Machine-learning estimates, not calculations

Q: What does ML-predicted r2SCAN+rVV10 give for Pm-3m CoAl(100) on P63/mmc Ti2InN(0001)?
A: The ideal work of separation is 5.7 J/m².

Task: estimate the ML-predicted r2SCAN+rVV10 result for Pm-3n Nb3Te (111)/Pnma InSbS3 (001) (remark: this method failed a lab check: work of separation).
Answer: ideal work of separation 2.66 J/m²

Q: What does ML-predicted r2SCAN+rVV10 give for TiAl-ended Ti3AlN (111) (antiperovskite structure) with a RuAl (110) overlayer (remark: this method has passed no lab check, and failed one on pairs that react)?
A: The ideal work of separation is 4.85 J/m².

Q: What does ML-predicted r2SCAN+rVV10 give for Pm-3m Ti3AlC (100)/Fd-3m ZnAl2O4 (100) (remark: this method failed a lab check: work of separation)?
A: The ideal work of separation is 3.39 J/m².

Task: estimate the ML-predicted r2SCAN+rVV10 result for Pbcn FeAl3Si2(001) on Pm-3m SrMg(100).
Answer: ideal work of separation 2.6 J/m²

Q: What does ML-predicted r2SCAN+rVV10 give for P63/mmc Be (10-10)/I4/mmm Bi2O2Te (101) (remark: this method failed a lab check: work of separation)?
A: The ideal work of separation is 1.13 J/m².

Task: estimate the ML-predicted r2SCAN+rVV10 result for Ta-ended TaB2 (0001) (aluminium diboride structure) with a CuAu (101) overlayer (remark: this method has passed no lab check, and failed one on pairs that react).
Answer: ideal work of separation 3.99 J/m²

Task: estimate the ML-predicted r2SCAN+rVV10 result for Sb(0001) on NbC(110) (rock salt structure) (remark: this method has passed no lab check, and failed one on pairs that react).
Answer: ideal work of separation 1.39 J/m²

Task: estimate the ML-predicted r2SCAN+rVV10 result for Pmn21 WTe2 (001)/Pmmn Ag3Sn (001).
Answer: ideal work of separation 0.61 J/m²

Task: estimate the ML-predicted r2SCAN+rVV10 result for Pm-3n W(100) on R-3m GeSb2Te4(0001) (remark: this method failed a lab check: work of separation).
Answer: ideal work of separation 2.45 J/m²

Q: What does ML-predicted r2SCAN+rVV10 give for Cmcm Y3Ge4 (001)/P-6m2 WC (11-20)?
A: The ideal work of separation is 2.99 J/m².

Task: estimate the ML-predicted r2SCAN+rVV10 result for Fm-3m RbI (110)/P3121 B2O3 (01-11).
Answer: ideal work of separation 0.25 J/m²

Q: What does ML-predicted r2SCAN+rVV10 give for P4/nmm TaMoN(001) on R3c LiNbO3(11-20) (remark: this method failed a lab check: work of separation)?
A: The ideal work of separation is 1.89 J/m².

Q: What does ML-predicted r2SCAN+rVV10 give for Cmc21 Ag5SbS4(010) on R-3m RbLaS2(0001)?
A: The ideal work of separation is 0.24 J/m².

Task: estimate the ML-predicted r2SCAN+rVV10 result for P-3m1 Ta2C (0001)/Im-3m Na (111).
Answer: ideal work of separation 1.6 J/m²

Q: What does ML-predicted r2SCAN+rVV10 give for Pm-3m SmRh (110)/P63/mmc LiNbO2 (0001) (remark: this method failed a lab check: work of separation)?
A: The ideal work of separation is 1.53 J/m².

Task: estimate the ML-predicted r2SCAN+rVV10 result for Pm-3m Sr3SnO (100)/P63/mmc Er (0001).
Answer: ideal work of separation 1.62 J/m²

Task: estimate the ML-predicted r2SCAN+rVV10 result for Fm-3m CoO(100) on Pm-3m BaSnO3(100).
Answer: ideal work of separation 2.55 J/m²

Task: estimate the ML-predicted r2SCAN+rVV10 result for Pnma IrGe(001) on P4/nmm ZrSiSe(001).
Answer: ideal work of separation 0.64 J/m²

Q: What does ML-predicted r2SCAN+rVV10 give for Fm-3m Al (111)/I4/mcm W2B (101)?
A: The ideal work of separation is 3.99 J/m².

Q: What does ML-predicted r2SCAN+rVV10 give for I4/m Hf5Te4 (110)/P42/mnm TaO2 (100)?
A: The ideal work of separation is 0.91 J/m².

Task: estimate the ML-predicted r2SCAN+rVV10 result for TiC (001) (rock salt structure) with an Os (0001) overlayer (remark: this method has passed no lab check, and failed one on pairs that react).
Answer: ideal work of separation 3.7 J/m²

Task: estimate the ML-predicted r2SCAN+rVV10 result for K-ended KMgF3 (001) (cubic perovskite structure) with a Cu3Au (111) overlayer (remark: this method failed a lab check: a work of adhesion's change between two substrates).
Answer: ideal work of separation 0.32 J/m²

Task: estimate the ML-predicted r2SCAN+rVV10 result for C2/m MgMoO4 (110)/I-42m Cu2ZnGeSe4 (101).
Answer: ideal work of separation 0.27 J/m²